{"compound": "tetragonal SnGe12Te6P4Se9S4", "space_group": "I-4", "method": "ML-r2SCAN and r2SCAN+rVV10", "static dielectric constant": 12.0}
{"compound": "monoclinic ZrSbAsSeF8", "space_group": "P2_1/m", "system": "Se_{F}", "method": "ML-DD-RSH-CAM", "remark": "further charges may be stable", "transition level above valence band (+1/0) [eV]": 2.19}
{"compound": "orthorhombic Rb2ZnH3F", "space_group": "Immm", "method": "ML-hybrid DFT (HSE06)", "estimated band gap [eV]": 4.13}
{"compound": "CaZn2O3", "space_group": "Cc", "system": "Ca and Zn on each other's sites, charge: 0", "method": "ML-DFT (r2SCAN)", "energy to exchange two nearby atoms [eV]": 0.39}
{"compound": "tetragonal Mg2HfCuRh4", "space_group": "P4/mmm", "method": "ML-DFT (r2SCAN)", "shear modulus [GPa]": 72}
{"compound": "(001) monoclinic GdPaO4 surface", "space_group": "C2/m", "method": "an ML model of the study of adsorption in HSE06 (starting from r2SCAN's structures)", "adsorption energy of O by HSE06 [eV]": 3.25}
{"compound": "rhombohedral Na24OS7F8", "space_group": "R3", "method": "ML-r2SCAN, without spin-orbit coupling, over all directions", "electron effective mass [m_e]": 0.40}
{"compound": "RuAl/AlGaN2(10-10) interface", "method": "ML-DFT (r2SCAN)", "interface energy [J/m²]": 2.09}
{"compound": "orthorhombic ScTaRu2", "space_group": "Pmma", "system": "V_{Ru}[0], Ru-rich conditions", "method": "ML-DFT (r2SCAN)", "formation energy [eV]": 2.55}
{"compound": "tetragonal Ca4MnSnSbAsO12", "space_group": "I-4m2", "method": "ML-hybrid DFT (HSE06)", "estimated band gap [eV]": 2.31}
{"compound": "(112) tetragonal RhPt5 surface", "space_group": "P4/mmm", "method": "ML-DFT (r2SCAN)", "work function [eV]": 5.56}
{"compound": "monoclinic Nb2TaAsO6", "space_group": "P2_1/c", "method": "ML-r2SCAN+U and HSE06", "static dielectric constant": 35.1}
{"compound": "Fm-3m Cu(100) on Fm-3m SnTe(110)", "method": "ML-r2SCAN+rVV10 with HSE06 band edges", "remark": "this method failed a lab check", "electron barrier [eV]": 0.23}
{"compound": "tetragonal Ag2MgSiS4", "space_group": "I-4", "system": "Mg_{Ag}", "method": "ML-hybrid DFT (HSE06)", "remark": "further charges may be stable", "transition level above valence band (+1/0) [eV]": 3.05}
{"compound": "Ir6Ge", "space_group": "P63/mmc", "method": "ML-DFT (r2SCAN)", "plasma frequency [eV]": 4.63}
{"compound": "(10-12) hexagonal Ti20Si3S9N4 surface", "space_group": "P6_3/mcm", "method": "ML-DFT (r2SCAN)", "surface energy [J/m2]": 1.70}
{"compound": "melt-quenched amorphous SiO2-Al2O3-HfO2-Y2O3 (19.3 mol% Al2O3, 11.2 mol% HfO2 and 5 mol% Y2O3, balance SiO2)", "method": "ML-r2SCAN+rVV10", "remark": "a learned potential made the glass", "formation energy [eV/atom]": -3.16}
{"compound": "melt-quenched amorphous Y0.6Mg0.4OxNy (N/(N+O) = 0.3)", "method": "ML-r2SCAN with HSE06's shift", "remark": "a learned potential made the glass; this method failed a lab check", "estimated Tauc gap [eV]": 3.23}
{"compound": "monoclinic PdGe2O6", "space_group": "Cm", "method": "ML-DFT (r2SCAN)", "electronic permittivity": 5.40}
{"compound": "monoclinic bismuth orthotantalate (BiTaO4)", "space_group": "C2/c", "method": "ML-r2SCAN+rVV10", "estimated band gap [eV]": 3.30}
{"compound": "platinum containing dissolved iron at 550 kelvin", "method": "ML-DFT (r2SCAN)", "free energy of segregation to grain boundaries [eV]": 0.08}
{"compound": "Zn0.6Ti0.4O1.4 on GaN", "method": "ML-r2SCAN with hybrid band edges", "remark": "a learned potential made the glass; this method failed a lab check", "electron barrier [eV]": 0.93}
{"compound": "Al2O3 covered by crystalline MoOs, with 7 interfacial O atoms per nm²", "method": "ML-DFT (r2SCAN)", "remark": "a learned potential made the glass", "unrelaxed work of separation [J/m²]": 1.75}
{"compound": "orthorhombic BeSnAsP", "space_group": "I2_12_12_1", "system": "Se_{As}", "method": "ML-DD-RSH-CAM", "remark": "further charges may be stable", "transition level above valence band (0/-1) [eV]": 1.35}